Machine-learning estimates, not calculations

Within ML-estimated r2SCAN+rVV10, a TiAl (001)/ThCl4 (001) stack (remark: this method failed a lab check: work of separation) is found to have an ideal work of separation of 1.2 J m⁻². P213 CoSi(100) on Fm-3m LaTe(100) was studied in ML-estimated r2SCAN+rVV10, where its ideal work of separation equals 2.2 J m⁻². Within ML-estimated r2SCAN+rVV10, Pm-3m YAg(110) on P6/mmm YSi2(11-20) is found to have an ideal work of separation of 2 J m⁻². an YZn (100)/In (001) stack was studied in ML-estimated r2SCAN+rVV10, where its ideal work of separation equals 2.3 J m⁻².